InSm2SbO7 [No. 74] was studied in ML-r2SCAN, where its universal anisotropy index A^U equals 0.035. Within ML-r2SCAN, VTiAs2 [No. 164] is found to have a universal anisotropy index A^U of 1.09. PtZnSr2O5 [No. 36] was studied in ML-r2SCAN, where its universal anisotropy index A^U equals 1.68. Within ML-r2SCAN, Ga2VZr2 [No. 127] is found to have a universal anisotropy index A^U of 0.46. GaPtSr [No. 198] was studied in ML-r2SCAN, where its universal anisotropy index A^U equals 0.74. Cd2BN2F [No. 10] was studied in ML-r2SCAN, where its universal anisotropy index A^U equals 2.52. Zn3Ga2Fe2 [P6/mmm] was studied in ML-r2SCAN, where its universal anisotropy index A^U equals 0.63. N3FeRh4 [No. 47] was studied in ML-r2SCAN, where its universal anisotropy index A^U equals 0.47. Within ML-r2SCAN, In2CoY [No. 63] is found to have a universal anisotropy index A^U of 1.25. Within ML-r²SCAN+rVV10, BiEu3O [No. 221] is found to have a universal anisotropy index A^U of 0.156. AgSrGe [No. 44] was studied in ML-r2SCAN, where its universal anisotropy index A^U equals 0.29. Cu2VO7Sb [No. 8] was studied in ML-r2SCAN, where its universal anisotropy index A^U equals 2.86. PdIn6Np3F16 [No. 31] was studied in ML-r²SCAN+rVV10, where its universal anisotropy index A^U equals 1.31. Ru3Zr3GeSb2 [No. 189] was studied in ML-r2SCAN, where its universal anisotropy index A^U equals 0.120. Ta2Ti9VZn4Pt2 [F-43m] was studied in ML-r2SCAN, where its universal anisotropy index A^U equals 0.47. Within ML-r2SCAN, Ba2Na2Ti3BO12 [R-3] is found to have a universal anisotropy index A^U of 0.51. Ba3AlY2Ga9 [Cmmm] was studied in ML-r2SCAN, where its universal anisotropy index A^U equals 0.231. Within ML-r2SCAN, Pd5AuSb [P4/mmm] is found to have a universal anisotropy index A^U of 1.04. Within ML-r2SCAN, MgHfNiPt [F-43m] is found to have a universal anisotropy index A^U of 0.65. Zn2Au21B20 [No. 139] was studied in ML-r2SCAN, where its universal anisotropy index A^U equals 1.99. Within ML-r2SCAN, AuTa3N [No. 63] is found to have a universal anisotropy index A^U of 0.93. Ca2TeP4 [No. 62] was studied in ML-r2SCAN, where its universal anisotropy index A^U equals 0.39. PbZn6Y12 [No. 204] was studied in ML-r2SCAN, where its universal anisotropy index A^U equals 0.101. Within ML-r2SCAN, Ca3Cu4Ga2 [C2/m] is found to have a universal anisotropy index A^U of 0.91. Within ML-r2SCAN, IrSn3Ga4In3Y2Ca2 [No. 115] is found to have a universal anisotropy index A^U of 0.240. Within ML-r2SCAN, Ca2Hg2ZrTi3O12 [P21/c] is found to have a universal anisotropy index A^U of 0.136. Pt5Mg6 [No. 65] was studied in ML-r2SCAN, where its universal anisotropy index A^U equals 0.71. Au3Sn3Zn3SrBa [No. 75] was studied in ML-r2SCAN, where its universal anisotropy index A^U equals 0.73. Within ML-r2SCAN, Ni3RhTi2 [No. 194] is found to have a universal anisotropy index A^U of 0.35. Fe7Co24Sn [Cmm2] was studied in ML-r2SCAN, where its universal anisotropy index A^U equals 1.37. Mg5Se4S [Immm] was studied in ML-r²SCAN+rVV10, where its universal anisotropy index A^U equals 0.050. C6H8CoN10O2 [No. 41] was studied in ML-r²SCAN+rVV10, where its universal anisotropy index A^U equals 3.2.